Estimates, from a fitted model

Columns: ML-estimated melting temperature T_m [K]; ML-estimated tensile modulus [GPa]; ML-estimated formation enthalpy per atom [eV/atom]; ML-estimated bulk modulus K [GPa]
Br4MoO 444 19.6 -0.9 12.9
Rb3PrH6 888 28.8 -0.41 17.2
Er2Zn6Pd 1262 109 -0.50 90
Zr5B6 [Cmmm] 2561 366 -0.9 187
NaH3Cl4 300 14.1 -1.1 11.1
Zn(SnBi3)4 505 36.0 -0.02 41.6
TlNdTe2 1428 46.6 -1.2 30.8
CH2Ni 727 113 0.02 80